Surrogate-model predictions

{"compound": "film of tetragonal CuAu(101) on B2 NdCd(110)", "method": "ML-r²SCAN+rVV10", "work of separation per unit area [J/m^2]": 2.56}
{"compound": "I4/mmm K2MgH4(001) on R-3m NaHoS2(10-14)", "method": "ML-r²SCAN+rVV10", "work of separation per unit area [J/m^2]": 0.65}
{"compound": "film of tetragonal Hf₂Si(211) on tetragonal VNi₃(112)", "method": "ML-r²SCAN+rVV10", "work of separation per unit area [J/m^2]": 4.48}
{"compound": "P-6m2 WC(10-11) on P63mc CdSe(0001)A", "method": "ML-r²SCAN+rVV10", "remark": "this method failed a lab check: work of separation", "work of separation per unit area [J/m^2]": 2.12}
{"compound": "Cmcm TiSi2(010) on Cmc21 Cs2S3(010)", "method": "ML-r²SCAN+rVV10", "remark": "this method failed a lab check: work of separation", "work of separation per unit area [J/m^2]": 1.04}
{"compound": "film of hexagonal Tm(0001) on B2 TbZn(110)", "method": "ML-r²SCAN+rVV10", "work of separation per unit area [J/m^2]": 2.41}
{"compound": "film of cubic Ti₂C(100) on cubic TiW(100) [bcc (100)]", "method": "ML-r²SCAN+rVV10", "work of separation per unit area [J/m^2]": 4.91}
{"compound": "P-6m2 LiPd(0001) on Pm-3m BaSnO3(100)", "method": "ML-r²SCAN+rVV10", "remark": "this method failed a lab check: work of separation", "work of separation per unit area [J/m^2]": 2.76}
{"compound": "film of tetragonal AgInS₂(110) on cubic BaSnO₃(110)", "method": "ML-r²SCAN+rVV10", "work of separation per unit area [J/m^2]": 1.44}
{"compound": "film of cubic ScS(100) on cubic LuMg(110)", "method": "ML-r²SCAN+rVV10", "work of separation per unit area [J/m^2]": 1.5}
{"compound": "ilmenite-type ZnTiO₃(0001) with a Tl(0001) overlayer", "method": "ML-r²SCAN+rVV10", "remark": "this method failed a lab check: a work of adhesion's change between two substrates", "interface separation energy [J/m^2]": 0.69}
{"compound": "wolframite-type ZnWO₄(010) with a Ni(111) overlayer", "method": "ML-r²SCAN+rVV10", "remark": "this method failed a lab check: a work of adhesion's change between two substrates", "interface separation energy [J/m^2]": 1.16}
{"compound": "film of α-Ga(111) on orthorhombic SrZnO₂(001)", "method": "ML-r²SCAN+rVV10", "remark": "this method failed a lab check: work of separation", "work of separation per unit area [J/m^2]": 1.47}
{"compound": "film of orthorhombic Nb₃B₄(001) on cubic KHgF₃(100)", "method": "ML-r²SCAN+rVV10", "remark": "this method failed a lab check: work of separation", "work of separation per unit area [J/m^2]": 4.25}
{"compound": "Fm-3m Au(100) on P42/mnm TiO2(110)", "method": "ML-r²SCAN+rVV10", "remark": "this method failed a lab check: work of separation", "work of separation per unit area [J/m^2]": 0.61}
{"compound": "P63/mmc Ti(0001) on P42/mnm TiO2(101)", "method": "ML-r²SCAN+rVV10", "remark": "this method failed a lab check: work of separation", "work of separation per unit area [J/m^2]": 3.77}
{"compound": "film of orthorhombic Ru₂Si(010) on B2 PrHg(110)", "method": "ML-r²SCAN+rVV10", "work of separation per unit area [J/m^2]": 3.26}
{"compound": "film of cubic TiPtSn(100) on cubic Ge(100)", "method": "ML-r²SCAN+rVV10", "work of separation per unit area [J/m^2]": 2.09}
{"compound": "Fm-3m TiC(100) on Imm2 Cu2GeTe3(010)", "method": "ML-r²SCAN+rVV10", "work of separation per unit area [J/m^2]": 1.04}
{"compound": "Fd-3m ZrMo2(100) on P4/mmm MnIr(112)", "method": "ML-r²SCAN+rVV10", "work of separation per unit area [J/m^2]": 4.68}
{"compound": "film of antiperovskite Ti₃AlC(100) on hexagonal GdInO₃(101̄0)", "method": "ML-r²SCAN+rVV10", "remark": "this method failed a lab check: work of separation", "work of separation per unit area [J/m^2]": 2.67}
{"compound": "film of CaF2-type NiSi₂(111) on tetragonal Mo₂N(101)", "method": "ML-r²SCAN+rVV10", "work of separation per unit area [J/m^2]": 3.92}
{"compound": "film of rutile-type IrO₂(100) on trigonal Ni₂In₃(101̄0)", "method": "ML-r²SCAN+rVV10", "work of separation per unit area [J/m^2]": 2.52}
{"compound": "film of CrSi2-type TaGe₂(0001) on cubic CdSe(111)A", "method": "ML-r²SCAN+rVV10", "remark": "this method failed a lab check: work of separation", "work of separation per unit area [J/m^2]": 1.04}